Predictions of a model fitted to DFT for real and hypothetical materials:

We ran ML-r2SCAN+rVV10 on triclinic Ag₄K₇NaSb₄ (space group No. 2) (evaluated at temperature T = 300 K) and found that its κ-weighted median phonon speed is 1.53 km s⁻¹. When LiZnPS4 (space group I-4) (at 300 K) is calculated with ML-r²SCAN, the κ-weighted median phonon speed is 2.56 km s⁻¹. We ran ML-r2SCAN+rVV10 on tetragonal BeGa₂S₂Si₂Te₄ (space group No. 82) (evaluated at temperature T = 300 K) and found that its κ-weighted median phonon speed is 2.05 km s⁻¹. We ran ML-r2SCAN+rVV10 on trigonal Ge₃S₈Sc₁₂Te₄ (space group No. 143) (evaluated at temperature T = 300 K) and found that its κ-weighted median phonon speed is 2.62 km s⁻¹. We ran ML-r2SCAN+U on rhombohedral MgTiO₃ (magnesium titanium trioxide) (space group No. 148) (evaluated at temperature T = 300 K) and found that its κ-weighted median phonon speed is 4.81 km s⁻¹. We ran ML-r²SCAN on tetragonal LaMgOSb (space group No. 129) (evaluated at temperature T = 300 K) and found that its κ-weighted median phonon speed is 2.21 km s⁻¹. We ran ML-r²SCAN on BaSb2O4 (space group Pnma) (at 300 K) and found that its κ-weighted median phonon speed is 1.84 km s⁻¹. When tetragonal COSc₂ (space group No. 122) (evaluated at temperature T = 300 K) is calculated with ML-r²SCAN, the κ-weighted median phonon speed is 4.43 km s⁻¹. We ran ML-r²SCAN on orthorhombic Bi₂InLiO₇Te (space group No. 31) (evaluated at temperature T = 300 K) and found that its κ-weighted median phonon speed is 1.88 km s⁻¹. When orthorhombic CsMg₃Mn₃SbTe₈ (space group No. 33) (evaluated at temperature T = 300 K) is calculated with ML-r2SCAN+rVV10, the κ-weighted median phonon speed is 1.211 km s⁻¹. When double perovskite CdO₆Sr₂Te (evaluated at temperature T = 300 K) is calculated with ML-r²SCAN, the κ-weighted median phonon speed is 2.66 km s⁻¹. We ran ML-r²SCAN on Ce3FeInTe7 (space group P63) (at 300 K) and found that its κ-weighted median phonon speed is 1.51 km s⁻¹. We ran ML-r²SCAN on hexagonal AlCe₆Fe₂InTe₁₄ (space group No. 173) (evaluated at temperature T = 300 K) and found that its κ-weighted median phonon speed is 1.51 km s⁻¹. We ran ML-r²SCAN on orthorhombic SnSr₂ (space group No. 62) (evaluated at temperature T = 300 K) and found that its κ-weighted median phonon speed is 1.63 km s⁻¹. We ran ML-r²SCAN on Ba3Sc2N4 (space group Pnna) (at 300 K) and found that its κ-weighted median phonon speed is 2.00 km s⁻¹. When rhombohedral Ca₂CoFeO₅ (space group No. 155) (evaluated at temperature T = 300 K) is calculated with ML-r²SCAN, the κ-weighted median phonon speed is 3.52 km s⁻¹.